{"formula": "amorphous Si54Al46 oxynitride with 28% N", "xc": "ML-HSE06", "remark": "a learned potential made the glass", "predicted electronic band gap taking tail states into account [eV]": 4.55}
{"formula": "MoSnO4", "sg": "C2/m, #12", "xc": "ML-r²SCAN+U and HSE06", "static relative permittivity": 17.8}
{"formula": "Al2GaLiAs2Se2", "sg": "Pmc21, #26", "case": "(010) slab, from the bulk band edges", "xc": "ML-r²SCAN+rVV10", "ionization energy [eV]": 4.92}
{"formula": "cubic Xe(110) on α-CdP2(100), fit 2", "xc": "ML-r²SCAN+rVV10", "remark": "this method failed a lab check", "work per unit area to separate the interface into two free surfaces [J m⁻²]": 0.17}
{"formula": "Fe11CrAl3MnTi6", "sg": "R-3, #148", "xc": "ML-r2SCAN", "ΔHf [eV atom⁻¹]": -0.17}
{"formula": "VZn3LiO6", "sg": "R-3c, #167", "xc": "ML-r2SCAN", "average electron effective mass [m_0]": 1.99}
{"formula": "W", "sg": "Im-3m", "case": "dilute Ga solute", "xc": "ML-r2SCAN", "ΔH_sol (elemental solute reference) [eV]": 0.75}
{"formula": "amorphous Hf49Ta31Ge20 oxide", "xc": "ML-r²SCAN with HSE06's shift", "remark": "a learned potential made the glass; this method failed a lab check", "predicted Tauc-plot optical bandgap [eV]": 5.00}
{"formula": "1L-SnO/CuZn(110) interface", "xc": "ML-r²SCAN+rVV10 with HSE06 band edges", "remark": "this method failed a lab check", "Ec − EF at the interface [eV]": 1.44}
{"formula": "GaIn8Zn3", "sg": "C2, #5", "case": "(001) slab", "xc": "ML-r2SCAN", "WF [eV]": 4.09}
{"formula": "SnSr3OS3", "sg": "R3m, #160", "case": "(0001) slab", "xc": "ML-r2SCAN", "surface energy per unit area [J m⁻²]": 0.34}
{"formula": "AgYO5S", "sg": "Pbcm, #57", "xc": "ML-r²SCAN+U", "predicted E_gap [eV]": 3.10}
{"formula": "crystalline HfNbC2/SiO2", "xc": "ML-r2SCAN", "remark": "a learned potential made the glass; this method failed a lab check", "WF_eff [eV]": 3.88}
{"formula": "FrPd2F5", "sg": "Aea2", "xc": "ML-r²SCAN and HSE06", "electronic part of the relative permittivity (εel)": 2.84}
{"formula": "As24Bi26Se50 glass", "xc": "ML-r²SCAN+rVV10", "remark": "a learned potential made the glass", "material density [g/cc]": 5.62}
{"formula": "AlCu7La2", "sg": "P-4m2, #115", "case": "(111) slab", "xc": "ML-r2SCAN", "WF [eV]": 3.50}